Estimated by a model fitted to DFT

1. I-42d CuBSe2(101) on Fd-3m Ge(110): estimated r²SCAN+rVV10 work of separation 1.2 J/m²
2. Pd(111) on Y-ended YB2(11−21) (aluminium diboride structure): estimated r²SCAN+rVV10 (remark: this method has passed no lab check, and failed one on pairs that react) work of separation 3.3 J/m²
3. cubic Cu(110)/cubic CoSb3(110) junction: estimated r²SCAN+rVV10 (remark: this method failed a lab check: work of separation) work of separation 2.2 J/m²
4. trigonal Ba5Nb4O15(0001)/cubic CsCl(110) junction: estimated r²SCAN+rVV10 work of separation 0.4 J/m²